Surrogate-model predictions

strontium oxide (100) with a copper diselenide (010) overlayer by estimated r2SCAN+rVV10 (remark: this method failed a lab check: work of separation) -> work of separation 0.46 J/m²
Mo$_{2}$GaC (0001) with a scandium monosulfide (100) overlayer by estimated r2SCAN+rVV10 -> work of separation 2.59 J/m²
barium carbonate (100) with an erbium (0001) overlayer by estimated r2SCAN+rVV10 (remark: this method failed a lab check: work of separation) -> work of separation 1.38 J/m²
indium (001) with an arsenic (0001) overlayer by estimated r2SCAN+rVV10 -> work of separation 0.52 J/m²